# Estimates from a network trained on simulations for materials that may not exist

R-3m thorium(IV) nitride (0001) on a Fm-3m rubidium bromide (100) substrate
functional: ML-r²SCAN+rVV10
remark: this method failed a lab check
work of separation: 0.32 J m⁻²

TiCu3Si3 (P-1)
functional: ML-DFT-r2SCAN
predicted E_gap: 0.00 eV